A fitted model's guesses for materials that may not exist:

(NO<sub>2</sub>)ClO<sub>4</sub> [C2/c, no. 15] by ML-r²SCAN+rVV10 → hole effective mass m<sub>h</sub>* 13 m_e